Calculated results with some random noise added

formula & case & functional & remark & -1/-2 thermodynamic level (from VBM) [eV] \\
\hline
4H-SiC & nearest-neighbor pair of an O_i interstitial and Be at a Si site & approximate HSE06 & Be_Si–O_i can rearrange into a lower defect & 1.69 \\